the O-terminated diamond(001)–Au2Bi interface was studied in ML-r2SCAN with HSE06 band edges (remark: this method failed a lab check), where its n-type Schottky barrier height equals 2.59 eV.
Within ML-r2SCAN with HSE06 band edges, the AlGaN2(10-10)–ScB2 interface (remark: this method failed a lab check) is found to have an n-type Schottky barrier height of 1.80 eV.
the InGaP2(110)–NbPtSi interface was studied in ML-r2SCAN with HSE06 band edges (remark: this method failed a lab check), where its n-type Schottky barrier height equals 0.84 eV.
the GaN(000-1)–ErH2 interface was studied in ML-r2SCAN with HSE06 band edges (remark: this method failed a lab check; 4f levels left out), where its n-type Schottky barrier height equals 0.31 eV.
LaCu2 on GaAs(001) was studied in ML-r2SCAN with HSE06 band edges (remark: this method failed a lab check), where its n-type Schottky barrier height equals 0.28 eV.
the 6H-SiC(0001)–Au3Zn interface was studied in ML-r2SCAN with HSE06 band edges (remark: this method failed a lab check), where its n-type Schottky barrier height equals 1.36 eV.
Within ML-r2SCAN with HSE06 band edges, the AlN(10-10)–ZrNi2Si2 interface (remark: this method failed a lab check) is found to have an n-type Schottky barrier height of 2.39 eV.
the Si(111)–RhGa interface was studied in ML-r2SCAN with HSE06 band edges (remark: this method failed a lab check), where its n-type Schottky barrier height equals 0.66 eV.
Within ML-r2SCAN with HSE06 band edges, PtTe2 on InGaP2(110) (remark: this method failed a lab check) is found to have an n-type Schottky barrier height of 0.99 eV.
Within ML-r2SCAN with HSE06 band edges, the H-terminated diamond(110)–Ru2B3 interface (remark: this method failed a lab check) is found to have an n-type Schottky barrier height of 4.82 eV.
Within ML-r2SCAN with HSE06 band edges, the 3C-SiC(001)–ScAu interface (remark: this method failed a lab check) is found to have an n-type Schottky barrier height of 0.32 eV.
Zr5Ge3 on H-terminated diamond(111) was studied in ML-r2SCAN with HSE06 band edges (remark: this method failed a lab check), where its n-type Schottky barrier height equals 4.59 eV.
the 6H-SiC(000-1)–TiSb interface was studied in ML-r2SCAN with HSE06 band edges (remark: this method failed a lab check), where its n-type Schottky barrier height equals 0.88 eV.
Within ML-r2SCAN with HSE06 band edges, the CdZnTe2(001)–ScPd3 interface (remark: this method failed a lab check) is found to have an n-type Schottky barrier height of 0.57 eV.
the β-Ga2O3(-201)–Nb3Sn interface was studied in ML-r2SCAN with HSE06 band edges (remark: this method failed a lab check), where its n-type Schottky barrier height equals -0.01 eV.
Within ML-r2SCAN with HSE06 band edges, the Si(111)–Nb3In interface, with Ga segregation (remark: this method failed a lab check) is found to have an n-type Schottky barrier height of 0.43 eV.
Within ML-r2SCAN with HSE06 band edges, the AlGaN2(000-1)–La5Si3 interface (remark: this method failed a lab check) is found to have an n-type Schottky barrier height of 2.10 eV.
the GaAs(110)–Er5Ga3 interface was studied in ML-r2SCAN with HSE06 band edges (remark: this method failed a lab check; 4f levels left out), where its n-type Schottky barrier height equals 0.42 eV.
CrB on Si(111) was studied in ML-r2SCAN with HSE06 band edges (remark: this method failed a lab check), where its n-type Schottky barrier height equals 0.56 eV.
the GaN(10-10)–Ti3Pt5 interface was studied in ML-r2SCAN with HSE06 band edges (remark: this method failed a lab check), where its n-type Schottky barrier height equals 0.71 eV.
Within ML-r2SCAN with HSE06 band edges, Ti2Pd on Si(001) (remark: this method failed a lab check) is found to have an n-type Schottky barrier height of 0.31 eV.
Within ML-r2SCAN with HSE06 band edges, the GaN(000-1)–TiB2 interface (remark: this method failed a lab check) is found to have an n-type Schottky barrier height of 0.14 eV.
YRh2 on O-terminated diamond(001) was studied in ML-r2SCAN with HSE06 band edges (remark: this method failed a lab check), where its n-type Schottky barrier height equals 4.05 eV.
the GaAs(001)–NbGa3 interface was studied in ML-r2SCAN with HSE06 band edges (remark: this method failed a lab check), where its n-type Schottky barrier height equals 0.56 eV.
the c-BN(110)–TiTe interface was studied in ML-r2SCAN with HSE06 band edges (remark: this method failed a lab check), where its n-type Schottky barrier height equals 2.82 eV.
the In2AsP(110)–Fe3Si interface was studied in ML-r2SCAN with HSE06 band edges (remark: this method failed a lab check), where its n-type Schottky barrier height equals -0.18 eV.
the AlN(0001)–NiP3 interface was studied in ML-r2SCAN with HSE06 band edges (remark: this method failed a lab check), where its n-type Schottky barrier height equals 2.14 eV.
Within ML-r2SCAN with HSE06 band edges, the Ge(001)–α-FeSi2 interface (remark: this method failed a lab check) is found to have an n-type Schottky barrier height of 0.65 eV.
Within ML-r2SCAN with HSE06 band edges, Ta2Co on β-Ga2O3(001) (remark: this method failed a lab check) is found to have an n-type Schottky barrier height of -0.06 eV.
the GaN(10-10)–CoSn2 interface was studied in ML-r2SCAN with HSE06 band edges (remark: this method failed a lab check), where its n-type Schottky barrier height equals 1.15 eV.
the Ge(111)–Au3In interface was studied in ML-r2SCAN with HSE06 band edges (remark: this method failed a lab check), where its n-type Schottky barrier height equals 0.71 eV.
Within ML-r2SCAN with HSE06 band edges, the SiGe(001)–VPd3 interface (remark: this method failed a lab check) is found to have an n-type Schottky barrier height of 0.76 eV.